Learned estimates of DFT results (not simulated directly).

ScCaCo [P-62m] | ML-r²SCAN | elastic constant C33 73 GPa